formula  space group  method  refractive index
Mo2Ti3ZrLi2O15  C2/c  ML-DFT-HSE06  2.1
CuYSrTeS2  Cmcm  ML-DFT-r2SCAN  2.5
strontium titanate  R3m  ML-DFT-r2SCAN  2.3
Bi2BeTe4  R-3m  ML-r²SCAN and r²SCAN+rVV10  4.2